Estimates for ideal, clean interfaces

Within ML-r2SCAN+rVV10, Ni(111) (Fm-3m) on top of IrGe(001) (Pnma) is found to have an ideal work of separation (W_sep) of 3.42 J/m^2.

Fm-3m ScSb(100) on Pnma Sr2Sn(001) was studied in ML-r2SCAN+rVV10 (remark: this method failed a lab check: work of separation), where its ideal work of separation (W_sep) equals 0.87 J/m^2.

Ga(010) on S-ended Ti2SC(0001) (211 MAX structure) was studied in ML-r2SCAN+rVV10 (remark: this method has passed no lab check, and failed one on pairs that react), where its separation work equals 1.42 J/m^2.

Within ML-r2SCAN+rVV10, NbIr(110) (P4/mmm) on top of Zr2InN(0001) (P6_3/mmc) is found to have an ideal work of separation (W_sep) of 5.08 J/m^2.

Zr2Ni(110) (I4/mcm) on top of SrF2(111) (Fm-3m) was studied in ML-r2SCAN+rVV10 (remark: this method failed a lab check: work of separation), where its ideal work of separation (W_sep) equals 0.95 J/m^2.

Ar(111) (Fm-3m) on top of Ag2SO4(001) (Fddd) was studied in ML-r2SCAN+rVV10, where its ideal work of separation (W_sep) equals 0.16 J/m^2.

Within ML-r2SCAN+rVV10, W2B(101) (I4/mcm) on top of Ag(111) (Fm-3m) is found to have an ideal work of separation (W_sep) of 2.78 J/m^2.

Within ML-r2SCAN+rVV10, Co(0001) (P6_3/mmc) on top of K(110) (Im-3m) is found to have an ideal work of separation (W_sep) of 1.07 J/m^2.

Within ML-r2SCAN+rVV10, In(101) on SrMoO4(112) (scheelite structure) (remark: this method failed a lab check: a work of adhesion's change between two substrates) is found to have a separation work of 0.48 J/m^2.

Mo3Al2C(100) (P4_132) on top of HoTe(100) (Fm-3m) was studied in ML-r2SCAN+rVV10, where its ideal work of separation (W_sep) equals 2.03 J/m^2.

Cu3TaSe4(100) (P-43m) on top of NdN(100) (Fm-3m) was studied in ML-r2SCAN+rVV10, where its ideal work of separation (W_sep) equals 1.15 J/m^2.

Pb(001) on a Mo-terminated Mo3Si(001) substrate was studied in ML-r2SCAN+rVV10 (remark: this method has passed no lab check, and failed one on pairs that react), where its separation work equals 1.98 J/m^2.

ErMg(100) (Pm-3m) on top of Pd(111) (Fm-3m) was studied in ML-r2SCAN+rVV10, where its ideal work of separation (W_sep) equals 4.48 J/m^2.

Within ML-r2SCAN+rVV10, Pm-3m TiRu(100) on F-43m GaP(110) (remark: this method failed a lab check: work of separation) is found to have an ideal work of separation (W_sep) of 3.09 J/m^2.

Within ML-r2SCAN+rVV10, Er(0001) (P6_3/mmc) on top of CuGaS2(101) (I-42d) (remark: this method failed a lab check: work of separation) is found to have an ideal work of separation (W_sep) of 2.82 J/m^2.

Within ML-r2SCAN+rVV10, In(101) on a MgAl2O4(001) substrate (remark: this method failed a lab check: a work of adhesion's change between two substrates) is found to have a separation work of 0.43 J/m^2.

R-3m CuGaO2(01-12) on C2/m BaBiO3(010) was studied in ML-r2SCAN+rVV10, where its ideal work of separation (W_sep) equals 1.13 J/m^2.

Within ML-r2SCAN+rVV10, Ir(111) on a LaB6(111) substrate (remark: this method has passed no lab check, and failed one on pairs that react) is found to have a separation work of 3.33 J/m^2.

Ti5Se4(100) (I4/m) on top of Mo(100) (Im-3m) was studied in ML-r2SCAN+rVV10, where its ideal work of separation (W_sep) equals 2.7 J/m^2.

Within ML-r2SCAN+rVV10, Ir(111) on VSi-ended V3Si(001) (A15 structure) (remark: this method has passed no lab check, and failed one on pairs that react) is found to have a separation work of 5.84 J/m^2.

Within ML-r2SCAN+rVV10, Ti2GaC(0001) (P6_3/mmc) on top of GaAs(111)B (F-43m) (remark: this method failed a lab check: work of separation) is found to have an ideal work of separation (W_sep) of 3.72 J/m^2.

Nb(110) on Al2SiO5(101) (andalusite structure) was studied in ML-r2SCAN+rVV10 (remark: this method failed a lab check: a work of adhesion's change between two substrates), where its separation work equals 1.59 J/m^2.

Sc2C(10-10) (P-3m1) on top of GaP(100) (F-43m) was studied in ML-r2SCAN+rVV10 (remark: this method failed a lab check: work of separation), where its ideal work of separation (W_sep) equals 2.95 J/m^2.

SiO2(110) (I-42d) on top of BiO2(111) (C2/c) was studied in ML-r2SCAN+rVV10, where its ideal work of separation (W_sep) equals 2.11 J/m^2.

Ca(110) (Fm-3m) on top of TmMg(100) (Pm-3m) was studied in ML-r2SCAN+rVV10, where its ideal work of separation (W_sep) equals 1.58 J/m^2.

LaPt2(100) (Fd-3m) on top of Ru2Si(010) (Pnma) was studied in ML-r2SCAN+rVV10, where its ideal work of separation (W_sep) equals 3.13 J/m^2.

Within ML-r2SCAN+rVV10, F-43m CdSe(110) on C2/m BiSe2(100) is found to have an ideal work of separation (W_sep) of 0.73 J/m^2.

Im-3m Mo(100) on I4/mmm Mn2Au(110) was studied in ML-r2SCAN+rVV10, where its ideal work of separation (W_sep) equals 3.36 J/m^2.

Within ML-r2SCAN+rVV10, Co(0001) on a ZnO(10−10) substrate (remark: this method failed a lab check: a work of adhesion's change between two substrates) is found to have a separation work of 1.76 J/m^2.

Within ML-r2SCAN+rVV10, Pd7Se4(110) (P2_12_12) on top of Ni3Sn4(100) (C2/m) is found to have an ideal work of separation (W_sep) of 2.98 J/m^2.

SrPd5(0001) (P6/mmm) on top of Ca4As2O(001) (I4/mmm) was studied in ML-r2SCAN+rVV10 (remark: this method failed a lab check: work of separation), where its ideal work of separation (W_sep) equals 2.25 J/m^2.

CsAu(100) (Pm-3m) on top of PtGeSe(100) (Pca2_1) was studied in ML-r2SCAN+rVV10, where its ideal work of separation (W_sep) equals 1.11 J/m^2.